Within ML-r2SCAN+rVV10, ML BiOI/PtTe is found to have an unrelaxed separation energy per unit area of 0.25 J m-2.
ML HfSe₂/Ta₂Se was studied in ML-r2SCAN+rVV10, where its unrelaxed separation energy per unit area equals 0.38 J m-2.
monolayer GeSe on HfN(100) was studied in ML-r2SCAN+rVV10, where its unrelaxed separation energy per unit area equals 1.68 J m-2.
ML SnS/Sb(011̄2) was studied in ML-r2SCAN+rVV10, where its unrelaxed separation energy per unit area equals 0.43 J m-2.
Within ML-r2SCAN+rVV10, ML ZrS₃/TaC(100) is found to have an unrelaxed separation energy per unit area of 0.85 J m-2.
Within ML-r2SCAN+rVV10, monolayer HfSe2 on TaN(100) is found to have an unrelaxed separation energy per unit area of 1.52 J m-2.
ML WSSe (Se side down)/VTe₂ was studied in ML-r2SCAN+rVV10, where its unrelaxed separation energy per unit area equals 0.29 J m-2.
ML GeS/ZrN(100) was studied in ML-r2SCAN+rVV10, where its unrelaxed separation energy per unit area equals 1.36 J m-2.
Within ML-r2SCAN+rVV10, ML BiOCl/ZrSiSe is found to have an unrelaxed separation energy per unit area of 0.22 J m-2.
Within ML-r2SCAN+rVV10, monolayer HfSe2 on Pd(100) is found to have an unrelaxed separation energy per unit area of 1.36 J m-2.
ML GaSe/As(0001) was studied in ML-r2SCAN+rVV10, where its unrelaxed separation energy per unit area equals 0.24 J m-2.
Within ML-r2SCAN+rVV10, ML WS₂/NiSi₂(110) is found to have an unrelaxed separation energy per unit area of 0.36 J m-2.